ML estimates for known or invented materials (not first-principles results)

With ML-HSE06 with spin–orbit coupling, we obtain for In0.9375Al0.0625P/In0.75Ga0.25Sb on InP(001) (remark: this method failed a lab check) a CBO (In0.75Ga0.25Sb − In0.9375Al0.0625P) of 0.07 eV. With ML-DFT-r2SCAN, we obtain for a (1 0 0)-oriented surface of monoclinic ZnSeO3 (P21/c) an ionization energy of 6.94 eV. Calculations on Ag2SbTe (P-6m2) with ML-r2SCAN+rVV10 yield a bulk modulus B0 of 75 GPa. With ML-r2SCAN+rVV10 with HSE06 band edges, we obtain for P4/mmm MnIr(101) on P42/mnm MgF2(100) (remark: this method failed a lab check) a Schottky barrier Φn of 3.22 eV. With an ML model of the study of adsorption in HSE06 (starting from r2SCAN's structures), we obtain for the (001) surface of Li2Y4InGe4 (C2/m) an E_ads(H) from HSE06 of -0.51 eV. Calculations on a (1 1 2)-oriented surface of tetragonal RbY2Au4 (I4/mmm) with ML-r2SCAN+rVV10 yield an electron work function of 2.91 eV. Calculations on triclinic Zn2MoO5 (P-1) with ML-DFT-r2SCAN yield an estimated band gap of 2.83 eV. Calculations on monolayer SnO on Au(110) with ML-r2SCAN+rVV10 with HSE06 band edges (remark: this method failed a lab check) yield a Schottky barrier Φn of 1.60 eV. With ML-DFT-r2SCAN, we obtain for a (0 1 1)-oriented surface of triclinic Ca3As2S6 (P-1) an ionization energy of 5.51 eV. With ML-r2SCAN+rVV10, we obtain for cubic Nd2Ge2O7 (Fd-3m) a shear modulus of 110 GPa. With ML-r2SCAN with HSE06 band edges, we obtain for a Se-on-As antisite defect in orthorhombic Ba2Si2As4Se10S3 (C222) (growth conditions giving the lowest defect formation energy) (remark: further charges may be stable) a defect formation energy at mid-gap of 1.14 eV. Calculations on rhombohedral Sr8ZrSi6 (R-3) with ML-DFT-r2SCAN yield an electron-phonon resistivity at 300 K of 188 micro-ohm cm. Calculations on the (10-1) surface of NbTlPoI3Br3 (P1) with ML-RPBE yield an Ead of H using RPBE of 0.59 eV. With ML-r2SCAN with HSE06 band edges, we obtain for Tl incorporated on the Pb sublattice in monoclinic Pb3GeO5 (P21) (growth conditions giving the lowest defect formation energy) (remark: further charges may be stable) a defect formation energy at mid-gap of 0.17 eV. Calculations on the Ta3W/a-ZrO2 interface with ML-DFT-r2SCAN (remark: a learned potential made the glass) yield an unrelaxed work of adhesion of 3.71 J/m². Calculations on Ga15AlN16 (P1) with ML-DFT-r2SCAN yield a formation energy from the elements of -0.71 eV per atom. With ML-r2SCAN+U, we obtain for ZnCrCl5 (P21/c) an electron band mass of 7.0 mₑ. With ML-r2SCAN+U, we obtain for monoclinic MgMnGe2O6 (C2/c) a bulk modulus B0 of 119 GPa. With ML-HSE06 with spin–orbit coupling, we obtain for the Al0.4375Ga0.5625As0.25P0.75–MgS heterointerface, strained to AlP (001) (remark: this method failed a lab check) a VBO (Al0.4375Ga0.5625As0.25P0.75 − MgS) of 2.06 eV. Calculations on the (001) surface of CuWO4 (I41/a) (from the bulk band edges) with ML-DFT-r2SCAN yield an ionization energy of 7.39 eV. With ML-r2SCAN with HSE06 band edges, we obtain for Fe incorporated on the Zn sublattice in monoclinic Ca5ZnO6 (C2/m) (remark: further charges may be stable) a (+/0) thermodynamic transition level above the valence band edge of 2.83 eV. Calculations on a (11-22)-oriented surface of hexagonal WNi3P4 (P63/mmc) with ML-r2SCAN+rVV10 yield a surface energy σ of 1.61 J/m². With ML-r2SCANh, we obtain for tetragonal LiEu(SO4)2 (P-4n2) an electronic dielectric constant of 2.85. With ML-r2SCAN+rVV10, we obtain for amorphous Hf60Zn21Si19 oxide (remark: a learned potential made the glass) a formation energy per atom (E_form) of -3.24 eV per atom. Calculations on rhombohedral Zn3WO6 (R3) with ML-DFT-HSE06 yield an estimated band gap of 4.03 eV. Calculations on a (2 1 0)-oriented surface of monoclinic InVO4 (P2/c) with ML-DFT-r2SCAN yield an ionization energy of 7.39 eV. With an ML model of the study of a defect (r2SCAN, against HSE06's band edges, with one trapped carrier's self-interaction removed), we obtain for H in an interstitial position in monoclinic Al4GeO8 (C2/m) (remark: further charges may be stable) an energy of formation of the defect with the Fermi energy at the gap centre, in the growth limit that favours it of 0.83 eV. With ML-r2SCAN+rVV10, we obtain for a-Al0.43Hf0.41Ge0.16O1.3N0.32 (remark: a learned potential made the glass) a modulus of elasticity of 149 GPa. With ML-DFT-r2SCAN, we obtain for tetragonal BaPd3Ga2 (I-4) a plasma energy of 2.94 eV. With ML-DFT-HSE06, we obtain for vanadium incorporated on the Ga sublattice in tetragonal AgGa2AsSe2 (I-4m2) (remark: further charges may be stable) a (0/-) thermodynamic transition level above the valence band edge of 0.82 eV. With ML-r2SCAN+rVV10, we obtain for Sc(0001) deposited on β-gallia-type Ga2O3(100) (remark: this method failed a lab check) an ideal work of separation (W_sep) of 2.73 J/m². With ML-DFT-r2SCAN, we obtain for orthorhombic CsOsO3N (Pna21) (remark: without LO-TO splitting) a top zone-centre optical mode of 1206 cm-1.